Estimates, from a fitted model

For each compound: ML-estimated Debye θ [K]; ML-estimated volume per atom [Å³]; ML-estimated melting point [K]; ML-estimated highest zone-centre phonon frequency [cm⁻¹]; ML-estimated bulk modulus B [gigapascals]
Se0.25Te0.75 = 153 31 665 180 20
Hf0.63Zr0.37 = 237 23 2123 140 100
TmTa0.1Hg0.9 = 182 24 1502 130 76
erbium trihydride = 424 9.2 1383 1500 90
Sn2SiS4 [P21/c] = 213 24 888 560 22
SrPtP3 = 322 19.8 1460 450 100
Hf0.65Zr0.35 [P63/mmc] = 240 23 2156 140 100
Ti0.3Nb0.7 = 255 17.9 1969 250 150
Sr2CuTe0.84W0.16O6 = 394 12.5 1730 780 130
SrMgAsF = 354 21 1599 330 55
Ho5(SnAs)2 = 247 25 1982 210 72
PrTaSb = 211 25 2065 200 90
BaPPd = 240 24 1461 300 73
CaPdGe = 282 20 1432 230 79
YGa5Rh = 362 17.8 1358 260 100
EuFeC2 = 366 13.9 1594 1000 100